Estimates, from a fitted model

# ML-estimated lattice constant a [nm]
ZnO₀.₅₂S₀.₄₈ (P6₃mc, #186) | 0.3592
S1 Se2 Yb2 (P3̄m1, #164) | 0.4397
Pd2 Se3 (Fm3̄m, #225) | 0.767
B1 Nd1 Ni3 (Pm3̄m, #221) | 0.4129
Ge1 Hf2 O1 (P6₃/mmc, #194) | 0.3669
C5 O1 Ta1 Ti1 V1 Zr1 (Fm3̄m, #225) | 0.4809
Fe1.5V0.5O3 (R-3c) | 0.5518
KIP (P4/nmm) | 0.719
Na3 Se4 V1 (P4̄3m, #215) | 0.778
As6 Ce4 Co7 (Im3̄m, #229) | 0.6008
Li1.67Fe0.33OHSe (P4/nmm) | 0.5552
Sr2Ti3Bi2O2 (I4/mmm) | 0.4132
Rh4 Sn5 Tb2 (I4mm, #107) | 0.5908
Ge₀.₀₈Si₀.₉₂H (P3̄m1, #164) | 0.6141
Cs1 La1 O7 Sb2 (P4/mmm, #123) | 0.4874
Ge2 Pd2 Sm1 (I4/mmm, #139) | 0.4268
Bi1 Co2 Nd1 (P6₃/mmc, #194) | 0.4607
Pd3 Si1 Sm1 (Pm3̄m, #221) | 0.4977
Ti4RhN3 (P63/mmc) | 0.3073
C3 Nb5 (P6₃/mcm, #193) | 0.6194
Ba4 Bi3 Cs1 O1 (I4/mcm, #140) | 0.982
Li₀.₈O₀.₂Ag₂Ge (Fm3̄m, #225) | 0.715
LiAl2AgS4 (I-42d) | 0.5668
Rb2ZrI6 (Fm-3m) | 1.137